AlAu2Sc2 [R-3, No. 148] by ML-DFT-r2SCAN => ħω_p 2.8 eV
MgNaO6ScW [P21, No. 4] by ML-DFT-r2SCAN => E_form -2.9 eV/atom
AsCe5P4 [I4/mmm, No. 139] by ML-r2SCAN+rVV10 => E_form -1.7 eV/atom
non-crystalline Ta19.5Zr6.9Hf3.6O69.9 by ML-r2SCAN+rVV10 (remark: a learned potential made the glass) => ρ 7.4 g/cm^3
I4/mcm TiSb2 (112)/P42/mnm MgF2 (100) contact, fit 2 by ML-r2SCAN+rVV10 with HSE06 band edges (remark: this method failed a lab check) => electron Schottky barrier 2.6 eV
K2ThGe2O6 [C2/m] by ML-r2SCANh => optical dielectric constant 3.1
largely disordered W3Os/HfO2 interface by ML-DFT-r2SCAN (remark: a learned potential made the glass) => unrelaxed W_ad 3.1 J m-2
Al12As12CoHg3Rb2S5 [P-1, No. 2], Ge-on-As substitution, in the growth limit that most favours this defect by ML-r2SCAN with HSE06 band edges (remark: further charges may be stable) => midgap formation energy 0.9 eV
anhydrous calcium sulfate(101) surface [I41/a, No. 88], from the bulk band edges by ML-DFT-r2SCAN => ionisation energy 6.4 eV
monolayer PdSe2/Rh (110) by ML-r2SCAN+rVV10 with HSE06 band edges (remark: this method failed a lab check) => electron Schottky barrier 1.0 eV
Fd-3m Ti2C (110)/Pbam Bi2Al4O9 (010) contact by ML-r2SCAN+rVV10 with HSE06 band edges (remark: this method failed a lab check) => electron Schottky barrier 0.7 eV
LiHfIn2 [Fm-3m], (110) surface by ML-DFT-PBEsol => work function Φ 4.0 eV
SrSnO3/CaSnO3, pseudomorphic on PbZr0.25Ti0.75O3(001) by an ML model of a dielectric-dependent hybrid + SOC (remark: this method failed a lab check) => valence-band offset (SrSnO3 minus CaSnO3) 0.0 eV
non-crystalline Si15.8Ba13Pb8.5Te3.2O59.5 by ML-r2SCAN+rVV10 (remark: a learned potential made the glass) => formation energy E_f -2.7 eV/atom
O8SiTi3 [I-42m, No. 121], Ti antisite on the Si site, in the growth limit that most favours this defect by ML-r2SCAN with HSE06 band edges (remark: further charges may be stable) => midgap formation energy 0.3 eV
Pd5B2/Ga2AsP (001) interface by ML-DFT-r2SCAN => interfacial energy σ 0.6 J m-2
As2F14Pb8Rh [P-3m1, No. 164] by ML-DFT-HSE06 => static relative permittivity 27
P42/mnm IrO2 (101)/C2/c CaGa4O7 (100) contact by ML-r2SCAN+rVV10 with HSE06 band edges (remark: this method failed a lab check) => electron Schottky barrier 1.9 eV
C14H10N4O6 [P21/c, No. 14] by ML-DFT-HSE06 => predicted bandgap 2.9 eV
AlAuPdZn [P4mm, No. 99] by ML-DFT-r2SCAN => bulk modulus K 150 GPa
Ga2MgPd8 [C2/m, No. 12] by ML-DFT-r2SCAN => E_form -0.5 eV/atom
Bi2In3S9Tl [C2/c, No. 15] by ML-r2SCAN+rVV10 => isotopically pure average lattice thermal conductivity at 300 K (r2SCAN, BTE) 0.7 W/(m K)
Y4IrSeS2 [P2/m], neutral S vacancy, S-rich by ML-DFT-r2SCAN => defect formation enthalpy ΔH_f 4.8 eV
BiSeY2 [Pbcm, No. 57] by ML-DFT-r2SCAN => E_form -1.5 eV/atom
Au3Y(NO2)4(NO3)16 [P-1], (1-10) surface by ML-r2SCAN+rVV10 => surface formation energy 0.2 J m-2
monolayer MoS2/V (110) by ML-r2SCAN+rVV10 with HSE06 band edges (remark: this method failed a lab check) => electron Schottky barrier 0.9 eV
I4/mcm CsN3(100) on Pnma CuSbS2(001) by ML-r2SCAN+rVV10 with HSE06 band edges => valence-band offset (CsN3 minus CuSbS2) -1.3 eV
amorphous Ge24Ga8Te68 by an ML model of a learned potential => ρ 5.3 g/cm^3
Ba3O6Y2(112) surface [I4/mmm, No. 139] by ML-DFT-r2SCAN => ionisation energy 3.4 eV
MgN4Ta2(130) surface [Cmcm, No. 63], from the bulk band edges by ML-DFT-r2SCAN => ionisation energy 4.8 eV
C4Co6Zr [Cmcm, No. 63] by ML-DFT-r2SCAN => ħω_p 2.1 eV
CoAl(110) on Al2SiO5(101) (andalusite structure) by ML-r2SCAN+rVV10 (remark: this method failed a lab check) => interfacial work of separation 0.9 J m-2